# Predictions of a model fitted to DFT for known or invented materials (not simulated directly)

Calculations on Al7CrO12 (R-3) with ML-HSE06, on the structure from r²SCAN yield an ε∞ (HSE06) of 3.26.
Calculations on amorphous tungsten hafnium tantalum oxide (Hf/(W+Hf+Ta) = 0.33, Ta/(W+Hf+Ta) = 0.14) with ML-r²SCAN+rVV10 (remark: a learned potential made the glass) yield a density (d) of 6.51 g cm⁻³.